Neural-network predictions for possibly hypothetical materials (not simulated directly):

orthorhombic BaBr₂(100) deposited on hexagonal Ti₂AlC(0001); ML-r2SCAN+rVV10 (remark: this method failed a lab check); W_sep 1.49 J m⁻²
Fm-3m K2Te(110) on P42/mnm CrO2(110), fit 4; ML-r2SCAN+rVV10 (remark: this method failed a lab check); W_sep 1.12 J m⁻²
tetragonal TiAl₃(101) deposited on hexagonal Ru₇B₃(0001); ML-r2SCAN+rVV10 (remark: this method failed a lab check); W_sep 5.33 J m⁻²
I-43m Li3NbO4(110) on P-4m2 Ga2AsP(100) [zincblende (110)]; ML-r2SCAN+rVV10 (remark: this method failed a lab check); W_sep 0.57 J m⁻²
cubic YIr₂(111) deposited on tetragonal AgGaSe₂(103); ML-r2SCAN+rVV10 (remark: this method failed a lab check); W_sep 2.64 J m⁻²
hexagonal WSe₂(0001) deposited on hexagonal TaB₂(0001), coincidence cell 3; ML-r2SCAN+rVV10 (remark: this method failed a lab check); W_sep 1.53 J m⁻²
cubic FeCo(110) deposited on fcc Al(110); ML-r2SCAN+rVV10 (remark: this method failed a lab check); W_sep 3.58 J m⁻²
hexagonal Pt₂B(0001) deposited on orthorhombic Te₂SO₇(010); ML-r2SCAN+rVV10 (remark: this method failed a lab check); W_sep 0.31 J m⁻²
Fddd Ag2SO4(011) on P4/nmm BaHfN2(001); ML-r2SCAN+rVV10 (remark: this method failed a lab check); W_sep 1.34 J m⁻²
cubic Ni₃Ge(110) deposited on trigonal CaMg₂Bi₂(0001), coincidence cell 2; ML-r2SCAN+rVV10 (remark: this method failed a lab check); W_sep 2.57 J m⁻²
cubic Fe(100) deposited on PbFCl-type NdSF(001); ML-r2SCAN+rVV10 (remark: this method failed a lab check); W_sep 1.58 J m⁻²
perovskite Ti₃AlC(100) deposited on hexagonal PtSn(101̄0); ML-r2SCAN+rVV10 (remark: this method failed a lab check); W_sep 2.41 J m⁻²
I41md NbP(001) on P63mc CdS(0001)A; ML-r2SCAN+rVV10 (remark: this method failed a lab check); W_sep 2.49 J m⁻²
hexagonal C(0001) deposited on cubic YIr₂(110); ML-r2SCAN+rVV10 (remark: this method failed a lab check); W_sep 0.98 J m⁻²
cubic SrSe(100) deposited on monoclinic Bi₂O₃(111̄); ML-r2SCAN+rVV10 (remark: this method failed a lab check); W_sep 0.52 J m⁻²
CsCl-type TlCl(100) deposited on cubic CaSe(100); ML-r2SCAN+rVV10 (remark: this method failed a lab check); W_sep 0.34 J m⁻²
orthorhombic ZnSiN₂(010) deposited on orthorhombic BaMgF₄(010); ML-r2SCAN+rVV10 (remark: this method failed a lab check); W_sep 0.89 J m⁻²
cubic LaSb(100) deposited on tetragonal Pr₂O₂Te(101); ML-r2SCAN+rVV10 (remark: this method failed a lab check); W_sep 0.80 J m⁻²
TiSi₂(010) [Fddd] deposited on perovskite GdScO₃(110); ML-r2SCAN+rVV10 (remark: this method failed a lab check); W_sep 1.73 J m⁻²
tetragonal SrHCl(001) deposited on cubic V₃Sb(100); ML-r2SCAN+rVV10 (remark: this method failed a lab check); W_sep 0.82 J m⁻²
orthorhombic Ti₆Ge₅(010) deposited on cubic MgSe(100); ML-r2SCAN+rVV10 (remark: this method failed a lab check); W_sep 0.99 J m⁻²
tetragonal Sn(110) deposited on NiAs-type RhTe(101̄0); ML-r2SCAN+rVV10 (remark: this method failed a lab check); W_sep 1.25 J m⁻²
PuBr3-type DyCl₃(001) deposited on monoclinic Ba₂ZnO₃(001); ML-r2SCAN+rVV10 (remark: this method failed a lab check); W_sep 0.81 J m⁻²
orthorhombic OsP₂(010) deposited on rhombohedral KPrS₂(101̄4); ML-r2SCAN+rVV10 (remark: this method failed a lab check); W_sep 0.68 J m⁻²